Formula; Space group; Theory; Remark; Result
CuNiGeP(01-18) surface; R-3m; ML-DFT (r2SCAN); -; r²SCAN adsorption energy of O 0.10 eV
As(01-12)/1L-BiOBr contact; -; ML-r2SCAN+rVV10 with HSE06 band edges; this method failed a lab check; φ_Bn -0.21 eV
Be4GeN4; P42/nmc; ML-DFT (r2SCAN); -; high-frequency dielectric constant 4.72
MgF2(101) [P42/mnm]/CuInSe2(110) [I-42d] interface; -; ML-r2SCAN+rVV10; this method failed a lab check; work of separation (WoS) 0.36 J/m^2